Approximate values: calculated results with some random noise added.

The energy at the Ga site in bulk Al₀.₂₅Ga₀.₇₅N relative to the main interface site that approximate r2SCAN meta-GGA assigns to Al- or Ga-site Mn at the Al₀.₂₅Ga₀.₇₅N-on-GaN(0001) interface (2D concentration of 2.85×10¹⁴ atoms per cm²) is 0.02 eV.
The pair binding energy for neutral defects (positive means attraction) obtained with approximate HSE06 hybrid DFT for an arsenic atom occupying a nitrogen lattice site complexed with a fluorine atom occupying a nitrogen lattice site in Ga1 N1 is about 1.04 eV.
For an oxygen atom occupying a carbon lattice site complexed with a silicon vacancy in 4H-SiC, approximate HSE06 hybrid DFT gives the E(−/2−) - E_VBM as about 2.5 eV.
For the pair binding energy for neutral defects (positive means attraction) of Mg on Al's site next to Ti on Al's site in α-Al2O3 (R-3c), approximate HSE06 hybrid DFT yields 4.35 eV.
Within approximate HSE06 hybrid DFT, the pair binding energy for neutral defects (positive means attraction) for a gallium atom occupying a zirconium lattice site complexed with a silicon atom occupying a zirconium lattice site in monoclinic ZrO₂ (P2₁/c) comes to 1.1 eV.
Evaluating the ideal work of separation for P-6m2 NbN(10-10) on P-3m1 TiS2(0001) (remark: this method failed a lab check: work of separation) with approximate r2SCAN+rVV10 gives about 0.1 J/m^2.
System: N in place of As at the interface of In0.25Ga0.75As on GaAs(001) (0.78×10¹⁴ per cm²); functional: approximate r2SCAN meta-GGA; bulk-to-interface segregation energy ΔE_seg (GaAs bulk reference): about -0.22 eV.
Based on approximate r2SCAN meta-GGA, the E_form(vacancy) for V_{Ru}-mediated Ag_{Ru} diffusion in Ru is estimated at 3.06 eV.
At the approximate r2SCAN meta-GGA level, the unrelaxed work of separation for Os₃Ni in contact with a-HfO₂ (remark: a learned potential made the glass) is about 1.6 J/m^2.
